ML-r2SCAN meta-GGA predicts that Ba3CaTiMoO9 (Cmm2) has an electron effective mass m* of 1.55 m_0. ML-r²SCAN+rVV10 predicts that C4H12GaNO (No. 14) has an electron effective mass m* of 1.07 m_0. ML-HSE06 with spin–orbit coupling predicts that Bi2OS2 (No. 129) has an electron effective mass m* of 0.220 m_0. ML-r²SCAN+rVV10 predicts that C10Hg16Cl5Cu3N4Se2 (C2/c) has an electron effective mass m* of 0.46 m_0. ML-HSE06 with spin-orbit coupling where it matters, over all directions gives Zn5BeGa2Co10O24 (No. 5) (carriers: electrons) an electron effective mass m* of 1.04 m_0. ML-r²SCAN+U+rVV10 predicts that RbMgMnCl5 (No. 15) has an electron effective mass m* of 0.62 m_0. ML-r2SCAN meta-GGA predicts that Tb2MgS4 (I-42d) has an electron effective mass m* of 0.77 m_0. ML-r2SCAN meta-GGA predicts that Al15Ag6SbSe27 (Cmce) has an electron effective mass m* of 0.98 m_0. ML-r²SCAN+rVV10 gives Rb2TlGaCl4 (No. 10) an electron effective mass m* of 0.64 m_0. ML-r²SCAN+U predicts that SrCrF5 (No. 19) has an electron effective mass m* of 10.8 m_0. ML-r²SCAN+rVV10 gives K3PdBr5 (No. 127) an electron effective mass m* of 6.5 m_0. ML-r2SCAN meta-GGA gives Ba2CaWO6 (No. 14) an electron effective mass m* of 0.92 m_0.